Output of a DFT surrogate for materials that may not exist (not simulated directly):

Compound, Space group, System, Theory, Remark, Result
Ti₂Pd₃ deposited on ZnTe(110), -, -, ML-r2SCAN meta-GGA, -, interface energy per unit area 0.53 J/m2
SiGe (Ge fraction 0.15625)/AlAsP (P fraction 0.4375) interface on GaAs₀.₈₇₅Sb₀.₁₂₅(110), -, -, ML-HSE06 with spin–orbit coupling, this method failed a lab check, valence band lineup (Si₀.₈₄₃₇₅Ge₀.₁₅₆₂₅ measured from AlAs₀.₅₆₂₅P₀.₄₃₇₅) 0.73 eV
LiCa₃Ni₈O₁₆, Pm, "Li/Ca site exchange, charge: 0", ML-r2SCAN meta-GGA, -, energy cost of swapping two nearby atoms 1.02 eV
GaTe monolayer supported on TiN(100), -, -, ML-r²SCAN+rVV10, -, unrelaxed interfacial cleavage energy 0.53 J/m2
SrMg4Ti8C2N6, R-3m, (0001) surface, ML-RPBE, -, nitrogen adsorption energy calculated with the RPBE functional -0.16 eV
BaF₂(111) on top of K₂S₃(110), -, -, ML-r²SCAN+rVV10 with HSE06 band edges, -, valence band lineup (BaF₂ measured from K₂S₃) -4.60 eV
Rb₂UI₆, Fm3̄m, -, ML-HSE06 hybrid DFT, -, estimated energy band gap 2.52 eV
BaSrO₂, R3̄m, H in an interstitial position, "an ML model of the study of a defect (r²SCAN, against HSE06's band edges)", further charges may be stable, ΔEf of the defect at midgap under optimal growth conditions for its formation 0.50 eV
Li₃La₁₈Sc₂Al₉Te₃Se₄₂, P3, -, ML-r²SCAN+rVV10, -, rigidity modulus 27.8 GPa
CuGa3As2Te2, P-4m2, Mg on Ga's site, ML-HSE06 hybrid DFT, further charges may be stable, acceptor ionization energy (0/−) 0.05 eV
a-Al₁₇As₂₀Ge₇Te₅₆, -, -, ML-r²SCAN with HSE06's shift, a learned potential made the glass; this method failed a lab check, estimated band gap energy by the Tauc method 0.86 eV
Mg4ZnGa6O17, P312, (0001) surface, ML-r2SCAN meta-GGA, -, surface energy 0.91 J/m2